In place of calculations or measurements, all entries below give a machine-learned model's estimate of what the named method would yield. Some random noise has been added.

Going by ML-estimated HSE06, the binding energy (cost of moving the two defects far apart, all species neutral) for substitutional Sb on the O site with the W_i defect as its nearest neighbour in θ-Al2O3 should be 3.91 eV.
Entry for H on the O sublattice adjacent to one Na atom in an interstitial position in HfSiO4: ML-estimated HSE06 neutral complex binding energy = 3.27 eV.
ML-estimated HSE06 predicts the pairwise binding energy for a defect pair in wurtzite GaN with interstitial Ta next to an extra Li atom between lattice sites (remark: all defects neutral) to be about 0.4 eV.
Based on ML-estimated HSE06, the neutral-state binding energy for a complex of the Au interstitial and an extra C atom between lattice sites at nearest-neighbour separation in Hf0.5Zr0.5O2 in hafnia's polar orthorhombic form, with Hf and Zr in alternate (001) planes is estimated at 1.17 eV.
If ML-estimated HSE06 is used for one Ti atom adsorbed on the sheet next to C occupying one Mo site in monolayer MoTe2, the resulting complex binding energy (sum of the two neutral formation energies minus that of the neutral pair) is 4.3 eV.
The ML-estimated HSE06 result for the defect-pair binding energy of one Sn atom in place of a host Si atom immediately neighbouring the Hf interstitial in α-quartz SiO2 (remark: all defects neutral) is 4.40 eV.
Property: neutral binding energy (referenced to the two isolated neutral defects, positive if pairing is favoured); system: Al at a site normally held by Ga and the Ti_Ga substitutional defect in adjacent positions in the wurtzite GaN lattice; ML-estimated HSE06 value: 1.21 eV.
For reference, the ML-estimated HSE06 defect-defect binding energy for substitutional Mg on the La site in the first coordination shell of the Ni_i defect in rhombohedral LaAlO3 (remark: all defects neutral) is 5.4 eV.
The entry for the Cu_i defect in the first coordination shell of the Zn_i defect in hafnon, HfSiO4 records the ML-estimated HSE06 defect-pair binding energy (all species neutral, positive for attraction) as about -0.5 eV.
Entry for a single Zr atom replacing Mo paired with a vacancy on the Mo sublattice at nearest-neighbour distance in monolayer MoSe2: ML-estimated HSE06 binding energy (separated minus paired, all defects neutral) = 0.8 eV.
